Values estimated by a neural network for real and hypothetical materials.

Calculations on B2 Hg1 Se2 Te2 [C2, #5] with ML-r2SCAN yield a mean lattice thermal conductivity with one isotope of each element at 300 K by the Boltzmann equation in r2SCAN of 2.01 W/(m K).

With ML-r2SCAN+rVV10, we obtain for Ge3 Si1 Te6 [R3̄, #148] a mean lattice thermal conductivity with one isotope of each element at 300 K by the Boltzmann equation in r2SCAN of 0.83 W/(m K).

Calculations on Ca3 Cr5 Mg2 O20 [P6₃/mmc, #194] with ML-r2SCAN yield a mean lattice thermal conductivity with one isotope of each element at 300 K by the Boltzmann equation in r2SCAN of 1.48 W/(m K).

Calculations on B2 Ba4 N4 O1 [Cmce, #64] (T = 300 K) with ML-r2SCAN yield an isotopically pure lattice thermal conductivity of 1.07 W/(m K).